P63mc AlN(10-10) on I222 Ag2BaSnSe4(100) by ML-r2SCAN+rVV10 with HSE06 band edges -> VBO (film − the substrate) -2.5 eV
cubic SrO(100)/trigonal La₂O₃(0001) heterostructure by ML-r2SCAN+rVV10 with HSE06 band edges -> VBO (film − the substrate) 0.4 eV